Estimates from a network trained on simulations for known or invented materials:

Sc₂Pt/ZnO (000-1) Schottky junction; ML-r2SCAN meta-GGA; γ_int -5.4 J/m²
junction between PbHf₀.₂₅Ti₀.₇₅O₃ and SrSnO₃ on La₀.₅Y₀.₅Al₀.₅Sc₀.₅O₃(001); an ML model of a dielectric-dependent hybrid + spin-orbit coupling (remark: this method failed a lab check); hole barrier from the first layer into the second layer 1.8 eV
amorphous Ge48C38H14 at 2.354 g/cm³; ML-r2SCAN+rVV10 (remark: a learned potential made the glass); tensile modulus 155 GPa
Al (No. 225), palladium dissolved at low concentration; ML-r2SCAN meta-GGA; E_sol relative to the pure solute element -1.5 eV